Estimated by a model fitted to DFT

compound; method; remark; result
TiN(001) on W5Si3(101) (W5Si3 structure); surrogate r2SCAN+rVV10; this method has passed no lab check, and failed one on pairs that react; work of interfacial separation per unit area 2.85 J m⁻²
InSb(100) covered by δ-NbN(100); surrogate r2SCAN+rVV10; this method failed a lab check: work of separation; interface separation energy 0.92 J m⁻²
In(101) covered by Ni₃N(0001); surrogate r2SCAN+rVV10; -; interface separation energy 2.85 J m⁻²
CaHI(001) covered by Ti(101̄1); surrogate r2SCAN+rVV10; this method failed a lab check: work of separation; interface separation energy 0.58 J m⁻²
YZn(100) covered by Sr(0001); surrogate r2SCAN+rVV10; -; interface separation energy 1.69 J m⁻²
TaGe₂(101̄0) covered by ZrC(100); surrogate r2SCAN+rVV10; -; interface separation energy 2.55 J m⁻²
MgAl₂Se₄(0001) covered by NiAl(111); surrogate r2SCAN+rVV10; this method failed a lab check: work of separation; interface separation energy 1.17 J m⁻²
SrCu₂O₂(100) covered by TeO₃(011̄2); surrogate r2SCAN+rVV10; -; interface separation energy 2.16 J m⁻²
Sc₂Si₂O₇(010) covered by SnO₂(100); surrogate r2SCAN+rVV10; -; interface separation energy 0.94 J m⁻²
P63/mmc Hf3Al3C5(0001) on F-43m AlP(110); surrogate r2SCAN+rVV10; this method failed a lab check: work of separation; interface separation energy 2.05 J m⁻²
LaMg₂(110) covered by Cu(111); surrogate r2SCAN+rVV10; -; interface separation energy 2.45 J m⁻²
Fm-3m NdTe(100) on Fd-3m TiW(100) [bcc (100)]; surrogate r2SCAN+rVV10; -; interface separation energy 2.23 J m⁻²